Neural-network predictions for materials that may not exist

[ML-r2SCAN] AgMg4Pd4Zn3 (C2221, no. 20), (111) face: electron work function = 3.9 eV
[ML-r²SCAN+U] O2RhZn (Pmna, no. 53): estimated bandgap = 0.1 eV
[ML-r2SCAN] Mg15Cd3Hg2TeS19 (P1): shear modulus μ = 20 GPa
[ML-r2SCAN] Zn2Ge2Sb3P (C2), (100) surface, from the bulk band edges: VBM depth below vacuum = 4.7 eV